Estimated by a model fitted to DFT

According to surrogate r²SCAN+rVV10, Fm-3m YH2(111) on Pmmn Cu3Sn(001) has a work of separation of 1.56 J m-2.
At the surrogate r²SCAN+rVV10 level, Pm-3m ScF3(100) on P4/nmm PrOI(001) shows a work of separation of 0.35 J m-2.
At the surrogate r²SCAN+rVV10 level, P4/mmm CoPt(100) on I4/mmm TiAl3(001) shows a work of separation of 4.65 J m-2.
According to surrogate r²SCAN+rVV10, P4/mmm CoPt(100) on I-43d Th3Sb4(110) (remark: this method failed a lab check: work of separation) has a work of separation of 3.2 J m-2.
At the surrogate r²SCAN+rVV10 level, Im-3m Nb(110) on P-31m SrSb2O6(11-20) (remark: this method failed a lab check: work of separation) shows a work of separation of 4.14 J m-2.
At the surrogate r²SCAN+rVV10 level, Ccce AuSn4(010) on Pmmn CuTe(001) shows a work of separation of 0.37 J m-2.
According to surrogate r²SCAN+rVV10, the Pt(001)/NaF(001) interface (remark: this method failed a lab check: a work of adhesion's change between two substrates) has a work of separation of 0.45 J m-2.
At the surrogate r²SCAN+rVV10 level, Fd-3m Ge(111) on F-43m CdS(111)A shows a work of separation of 1.23 J m-2.